ML-r²SCAN gives TiPt3 (space group P4/mcc) an electrical resistivity at 300 K of 18 uOhm cm. ML-r²SCAN predicts that La2YGa3Pt6 (space group Pnma) has an electrical resistivity at 300 K of 66 uOhm cm.